Machine-learning estimates for real and hypothetical materials (not simulated directly):

[ML-r2SCAN+rVV10 with HSE06 band edges] single-layer BiOBr/Ta2Se interface (remark: this method failed a lab check): n-type Schottky barrier height = -0.41 eV
[ML-r2SCAN+rVV10 with HSE06 band edges] monolayer GaTe on Os(0001) (remark: this method failed a lab check): n-type Schottky barrier height = 0.74 eV
[ML-r2SCAN+rVV10 with HSE06 band edges] single-layer PtSe2/VS2 interface (remark: this method failed a lab check): n-type Schottky barrier height = 1.23 eV
[ML-r2SCAN+rVV10 with HSE06 band edges] single-layer HfSe2/WSi2 (110) interface (remark: this method failed a lab check): n-type Schottky barrier height = 0.24 eV
[ML-r2SCAN+rVV10 with HSE06 band edges] monolayer WSi2N4 on Mg(10-10) (remark: this method failed a lab check): n-type Schottky barrier height = 0.44 eV
[ML-r2SCAN+rVV10 with HSE06 band edges] monolayer SnSe2 on As(01-12) (remark: this method failed a lab check): n-type Schottky barrier height = 0.13 eV
[ML-r2SCAN+rVV10 with HSE06 band edges] single-layer BiOI/TiS2 interface (remark: this method failed a lab check): n-type Schottky barrier height = 1.06 eV
[ML-r2SCAN+rVV10 with HSE06 band edges] single-layer SnS/Pd (111) interface (remark: this method failed a lab check): n-type Schottky barrier height = 0.94 eV
[ML-r2SCAN+rVV10 with HSE06 band edges] single-layer BiOBr/Os (10-10) interface (remark: this method failed a lab check): n-type Schottky barrier height = -0.40 eV
[ML-r2SCAN+rVV10 with HSE06 band edges] monolayer PtS2 on Ta2Se (remark: this method failed a lab check): n-type Schottky barrier height = 0.45 eV
[ML-r2SCAN+rVV10 with HSE06 band edges] single-layer InSe/Sc (10-10) interface (remark: this method failed a lab check): n-type Schottky barrier height = 0.94 eV
[ML-r2SCAN+rVV10 with HSE06 band edges] monolayer GaSe on Au(110) (remark: this method failed a lab check): n-type Schottky barrier height = 0.81 eV
[ML-r2SCAN+rVV10 with HSE06 band edges] single-layer BiOBr/ZrTe2 interface (remark: this method failed a lab check): n-type Schottky barrier height = 0.13 eV
[ML-r2SCAN+rVV10 with HSE06 band edges] single-layer WSe2/RuO2 (110) interface (remark: this method failed a lab check): n-type Schottky barrier height = 1.63 eV
[ML-r2SCAN+rVV10 with HSE06 band edges] single-layer antimonene/NiSi2 (111) interface (remark: this method failed a lab check): n-type Schottky barrier height = 0.89 eV
[ML-r2SCAN+rVV10 with HSE06 band edges] single-layer MoSe2/Nb2CS2 interface (remark: this method failed a lab check): n-type Schottky barrier height = 1.64 eV
[ML-r2SCAN+rVV10 with HSE06 band edges] single-layer ZrS2/Au (110) interface (remark: this method failed a lab check): n-type Schottky barrier height = 0.33 eV
[ML-r2SCAN+rVV10 with HSE06 band edges] monolayer PtSe2 on Ga(010) (remark: this method failed a lab check): n-type Schottky barrier height = 0.89 eV
[ML-r2SCAN+rVV10 with HSE06 band edges] single-layer WSi2N4/Td-MoTe2 interface (remark: this method failed a lab check): n-type Schottky barrier height = 1.68 eV
[ML-r2SCAN+rVV10 with HSE06 band edges] single-layer antimonene/TaN (110) interface (remark: this method failed a lab check): n-type Schottky barrier height = 0.89 eV
[ML-r2SCAN+rVV10 with HSE06 band edges] single-layer InSe/Fe (110) interface (remark: this method failed a lab check): n-type Schottky barrier height = 0.65 eV
[ML-r2SCAN+rVV10 with HSE06 band edges] single-layer HfSe2/Ir (100) interface (remark: this method failed a lab check): n-type Schottky barrier height = 0.46 eV
[ML-r2SCAN+rVV10 with HSE06 band edges] single-layer ZrS3/ZrN (100) interface (remark: this method failed a lab check): n-type Schottky barrier height = 0.19 eV